This document contains no calculations or measurements, only machine-learned estimates of what each named method would give. Some random noise has been added.

Entry for magnesium substituting for tin complexed with a vacant oxygen site (Mg_{Sn}–Va_{O}) in tetragonal SnO: ML-predicted DFT-HSE06 association energy for neutral defects (> 0 is attractive) = 1.01 eV.
Using ML-predicted DFT-r2SCAN, we find that the interface segregation energy for interstitial Cl located at the Ge(110)/ZrGe boundary (remark: an idealized interface) is about -2.9 eV.
Applied to Cr(110) on B-ended ScB2(11-21) (aluminium diboride type) with 7.2 N atoms per square nanometre trapped beneath the film (remark: this method has passed no lab check, and failed one on pairs that react), ML-predicted r2SCAN+rVV10 gives the work of separation (relaxed separated slabs minus the joined interface, per unit area, with the impurity on its preferred side) as 4.03 J/m².
The ML-predicted DFT-r2SCAN data give the interface segregation energy for Ga substituting for Si at the interface between Nb3In and Si(111) (remark: an idealized interface) as -1.31 eV.
Within ML-predicted DFT-HSE06, the binding energy (energy released on pairing) for neutral defects for the Se-Sc pair (Se_Si–Sc_Ge) in zinc-blende Si0.5Ge0.5 (F-43m, ordered alloy phase) comes to 2.39 eV.
The ML-predicted DFT-HSE06 result for the vacancy-dopant cluster binding energy (amount by which the neutral cluster lies below all its isolated neutral parts) of the vacancy-dopant cluster As2BeV in diamond cubic Si (Fd-3m) is 4.9 eV.
Evaluating the work of separation for the interface between Sb(0001) and CoSi(001) (FeSi type) containing Mg at a coverage of 2.00 ML (remark: not checked against measurements) with ML-predicted DFT-r2SCAN gives about 1.2 J/m².
System: a complex of a single O adatom and substitutional O on the Se site at nearest-neighbour separation in ML WSe2; functional: ML-predicted DFT-HSE06; neutral-state binding energy: -0.1 eV.
In the case of interstitial Cu added to the dopant-decorated vacancy P4V in diamond cubic Si (Fd-3m, cubic), the sequential binding energy (energy with which the preformed neutral cluster holds one further neutral interstitial) from ML-predicted DFT-HSE06 is 3.3 eV.
The short answer is that the ML-predicted DFT-r2SCAN best-site segregation energy (interface minus semiconductor interior) for a single Li interstitial at the Si(110) face beneath a layer of GdSi2 (remark: an idealized interface) is -0.7 eV.
In the case of the vacancy-centred B2V cluster in diamond-cubic germanium with an interstitial F atom attached, the interstitial binding energy (relative to the existing neutral cluster and a distant neutral interstitial, positive if bound) from ML-predicted DFT-HSE06 is about 2.8 eV.
For the capture energy (drop in energy on adding one neutral interstitial to the neutral cluster) of the complex formed when the Hf_i defect joins the Sn2V complex in germanium, ML-predicted DFT-HSE06 yields 2.2 eV.
The entry for C occupying one Si site at the interface of Si(111) with an overlayer of CaGe2 (remark: an idealized interface) records the ML-predicted DFT-r2SCAN interfacial dopant segregation energy as 0.3 eV.
For the dopant segregation energy (positive if the dopant prefers the semiconductor interior to every interface site) of a single C interstitial at the interface of NbSi2 on Ge(110) (remark: an idealized interface), ML-predicted DFT-r2SCAN yields about -3.5 eV.
Our ML-predicted r2SCAN+rVV10 estimate of the work of separation for Bi(0001) on NiSi2(110) (fluorite type) with a sheet density of 1.3e15 N atoms per cm² between them (remark: this method has passed no lab check, and failed one on pairs that react) is 0.8 J/m².
This section concerns a Na_Hf-P_O pair in HZO (#7, ordered alloy), whose association energy (> 0 is attractive) for neutral pair from neutral constituents in ML-predicted DFT-HSE06 is about 5.2 eV.
The predicted segregation energy per dopant atom for a single Sb atom replacing Ge at the interface that Ge(110) forms with ErAs (remark: an idealized interface), using ML-predicted DFT-r2SCAN, is about -1.3 eV.
We report the ML-predicted DFT-HSE06 interstitial detachment energy (cost of moving the added interstitial far from the cluster, all species neutral) for an interstitial Cu atom added to a vacancy with one In on neighbouring lattice sites in Ge (germanium) as 3.02 eV.
